Compound, Space group, Functional, Remark, Result
melt-quenched amorphous Sr0.72Si0.21La0.07OxNy (N/(N+O) = 0.4), -, ML-r2SCAN meta-GGA, a learned potential made the glass, energy of formation -2.13 eV/atom
monolayer MoSi2N4 on Al(111), -, ML-r2SCAN+rVV10, -, unrelaxed work of adhesion 0.32 J/m²
orthorhombic Zn2TaN3, Cmcm, ML-r2SCAN meta-GGA, -, modulus of rigidity 52 GPa
"ZnCdSe (50% Zn)–In0.1875Al0.5625Ga0.25As heterointerface, (001) orientation, at the in-plane lattice constant of InP", -, ML-HSE06+SOC, this method failed a lab check, CBM of the second layer relative to the first layer 0.49 eV
PdCu3 (110)/Au2O3 (010) interface, -, ML-r2SCAN+rVV10 with HSE06 band edges, this method failed a lab check, Φ_Bn 1.32 eV
a-Co79Nb17Si4, -, ML-r2SCAN meta-GGA, a learned potential made the glass; the modulus is about 15% above a fully relaxed glass's, modulus of elasticity in tension 161 GPa
amorphous As39Ge34Zn27 oxide, -, ML-r2SCAN+rVV10, a learned potential made the glass, dens. 4.43 g cm⁻³
YRh5/Si (111) Schottky contact, -, ML-r2SCAN meta-GGA, -, interfacial energy σ -3.35 J/m²
monoclinic Zn2H4C2I, C2/m, ML-HSE06 hybrid DFT, -, predicted electronic band gap 3.97 eV
Lu3RhO6, R-3, ML-r2SCAN+rVV10, -, predicted electronic band gap 2.16 eV
Y2GaCd, Fdd2, ML-r2SCAN meta-GGA, -, modulus of rigidity 35.1 GPa
monoclinic CsSrVSe4, P21/m, ML-HSE06 hybrid DFT, -, predicted electronic band gap 1.94 eV